Rough figures, taken from calculations and perturbed at random

Compound & Space group & Case & Theory & Remark & Result \\
\hline
monoclinic HfO2 & - & nearest-neighbour configuration of the W-on-Hf substitution and the O_i defect & approximate HSE06 & the host may rearrange around W_Hf–O_i(-4); some electrons of W_Hf(-3) may be the host's own & pair binding energy for a Fermi level at the conduction band's bottom -0.21 eV \\
α-Al2O3 & - & single C atom replacing O with substitutional Si on the Al site as its nearest neighbour & approximate HSE06 & - & energy lowering upon pairing, C_O(+1) + Si_Al(+1) → C_O–Si_Al(+2) 0.23 eV \\
alpha-GaN & - & Al_Ga-Ca_Ga pair & approximate HSE06 & - & association energy for Al_Ga(0) + Ca_Ga(0) → Al_Ga–Ca_Ga(0) 0.09 eV \\
α-quartz SiO2 & P3221 & nearest-neighbour pair of an interstitial O atom and Ge substituting for Si & approximate HSE06 & - & fixed-charge binding energy for Ge_Si(0) + O_i(-2) → Ge_Si–O_i(-2) 0.1 eV \\
silicon & - & Au substituting for Si paired with a Li interstitial & approximate HSE06 & - & complex binding energy for total charge -2 1.11 eV \\
4H-SiC & - & Al_Si-Ti_Si complex & approximate HSE06 & - & binding energy (positive if they attract) (Fermi level at mid-gap) -0.07 eV \\
HfZrO4 & Pc & H interstitial beside a Hf vacancy, an ordered alloy & approximate HSE06 & the host may rearrange around v_Hf–H_i(0); v_Hf(0) can rearrange into a lower defect; the host may rearrange around v_Hf(0); v_Hf can rearrange into a lower defect & binding energy (positive if they attract) (between neutral defects) 5.25 eV \\